Calculated results with some random noise added

- monoclinic HfO2, Lu on the Hf sublattice immediately neighbouring Mg substituting for Hf: approximate HSE06 (remark: the host may rearrange around Lu_Hf–Mg_Hf(+2); the host may rearrange around Lu_Hf–Mg_Hf(+1)) +2/+1 thermodynamic level (from VBM) 0.31 eV